Surrogate-model predictions

Q: What does ML-estimated HSE06 give for one Lu atom in place of a host Si atom immediately neighbouring one Mg atom in place of a host Si atom in α-quartz SiO2 (remark: shallow levels aren't counted)?
A: The transition level above valence band (0/-1) is 2.56 eV.

Task: estimate the ML-predicted HSE06 result for the P_N-Si_B pair in cubic BN (remark: shallow levels aren't counted).
Answer: position of the +1/-1 level above the VBM 5.04 eV

Q: What does ML-estimated HSE06 give for the Sr_Ga-V_Ga pair in beta-Ga2O3 [C2/m] (remark: shallow levels aren't counted)?
A: The energy of the -1/-2 transition above the valence band top is 2.21 eV.

Task: estimate the ML-predicted HSE06 result for a lithium interstitial beside boron in place of one hafnium atom in monoclinic HfO2 [P21/c] (remark: shallow levels aren't counted).
Answer: +2/+1 charge-state transition energy above the VBM 0.39 eV